Learned estimates of DFT results for materials that may not exist (not simulated directly).

| crystal | space group | case | functional | result |
|---|---|---|---|---|
| NaAg3TiTe4 | No. 215 | - | ML-r2SCAN+rVV10 | mean electron effective mass 2.9 m_e |
| FrTlO | No. 12 | - | ML-r2SCAN+rVV10 | formation energy -1.09 eV/atom |
| Ca2GaCl | No. 11 | - | ML-HSE06 | predicted band gap 0.00 eV |
| Cs4Ag4Si2Te9 | No. 4 | (100) surface | ML-r2SCAN | surface energy 0.14 J/m2 |